1. Ca$_{3}$Ir$_{4}$O$_{12}$ (space group Im-3, cubic): ML-DFT-r2SCAN reflectance at 550 nm 12.3 %
2. YZn3Ag12 (space group P4/mmm): ML-DFT-r2SCAN reflectance at 550 nm 77.9 %
3. RhCuCa$_{2}$ (space group P4/mmm, tetragonal): ML-DFT-r2SCAN reflectance at 550 nm 62.1 %
4. Hf2NiIr5 (space group Pmmm): ML-DFT-r2SCAN reflectance at 550 nm 48.8 %
5. Ba2Zr3 (space group Cmce): ML-DFT-r2SCAN reflectance at 550 nm 56.7 %
6. CaEu$_{2}$Ga (space group P4/mmm, tetragonal): ML-DFT-r2SCAN reflectance at 550 nm 55.9 %
7. Ho$_{4}$GaGe$_{2}$Ir (space group P-1, triclinic): ML-DFT-r2SCAN reflectance at 550 nm 45.0 %
8. BaSr9Ag3 (space group C2/m): ML-DFT-r2SCAN reflectance at 550 nm 66.5 %
9. Zr$_{5}$Mn (space group P4/mmm, tetragonal): ML-DFT-r2SCAN reflectance at 550 nm 55.1 %
10. Sr$_{6}$AuIn$_{5}$ (space group Cmmm, orthorhombic): ML-DFT-r2SCAN reflectance at 550 nm 60.1 %
11. ordered Ba$_{0.5}$Sr$_{0.5}$PtSn$_{2}$ (space group Amm2, orthorhombic): ML-DFT-r2SCAN reflectance at 550 nm 44.1 %
12. ZrTeO (space group P2$_{1}$/m, monoclinic): ML-r2SCAN+rVV10 reflectance at 550 nm 35.5 %